Task: estimate the ML-DFT (r2SCAN) result for Pd9Zr2Mg (P4/mmm).
Answer: real permittivity ε′ at 633 nm 18.4

Task: estimate the ML-DFT (r2SCAN) result for Y2Se (Pnma).
Answer: real permittivity ε′ at 633 nm 0.0

Task: estimate the ML-r2SCAN+rVV10 result for Y3Co2SbTe3 (P2/m).
Answer: real permittivity ε′ at 633 nm 10.0

Q: What does ML-DFT (r2SCAN) give for Y4PdN2 (Cmcm)?
A: The real permittivity ε′ at 633 nm is 1.0.

Q: What does ML-DFT (r2SCAN) give for YTaCo4B4 (P4/mmm)?
A: The real permittivity ε′ at 633 nm is 0.1.

Q: What does ML-DFT (r2SCAN) give for Ca2ScPt4Ge3 (P-4m2)?
A: The real permittivity ε′ at 633 nm is -1.2.

Task: estimate the ML-DFT (r2SCAN) result for Al2InTa7 (I4/mmm).
Answer: real permittivity ε′ at 633 nm 2.9

Task: estimate the ML-DFT (r2SCAN) result for Zr2SbP (R3m).
Answer: real permittivity ε′ at 633 nm 5.5

Q: What does ML-DFT (r2SCAN) give for TiCu4Ga (F-43m)?
A: The real permittivity ε′ at 633 nm is -13.3.

Task: estimate the ML-DFT (r2SCAN) result for Pt5PdCr2 (Pbam).
Answer: real permittivity ε′ at 633 nm -4.5

Task: estimate the ML-DFT (r2SCAN) result for V4SbS8 (F-43m).
Answer: real permittivity ε′ at 633 nm 7.2

Q: What does ML-DFT (r2SCAN) give for Nb8C3N2 (C2/m)?
A: The real permittivity ε′ at 633 nm is 2.7.

Task: estimate the ML-DFT (r2SCAN) result for Rh4Pt3Pd9La8 (Pmm2).
Answer: real permittivity ε′ at 633 nm 4.1

Task: estimate the ML-DFT (r2SCAN) result for Ti2P3Mn (R-3m).
Answer: real permittivity ε′ at 633 nm 2.3

Q: What does ML-DFT (r2SCAN) give for BaZn3BPd6Au9 (P2_1/m)?
A: The real permittivity ε′ at 633 nm is -5.8.

Task: estimate the ML-DFT (r2SCAN) result for RhNbCo2 (Fm-3m).
Answer: real permittivity ε′ at 633 nm 15.3